# Surrogate-model predictions for known or invented materials

Q: What does ML-r2SCAN+U give for TbVO4 (space group I4122) (remark: 4f levels left out)?
A: The gap slope with pressure is 11 meV/GPa.